A fitted model's guesses for known or invented materials (not calculations):

We ran ML-DFT (r2SCAN) on CaCu3SnAu12 in R-3 and found that its maximum atomic magnetic moment μ_max is 0.195 μ_B. We ran ML-DFT (r2SCAN) on Fr3H7Mg2 in I4/mmm and found that its ab-plane hole mass is 0.98 m_e. We ran ML-DFT (r2SCAN) on B2IrRuSr in I-4m2 and found that its interband ε2 at 1 eV is 4.74. When As4C2CrNb10Si2 in P3m1 is calculated with ML-DFT (r2SCAN), the atomic volume is 15.8 Å³ per atom.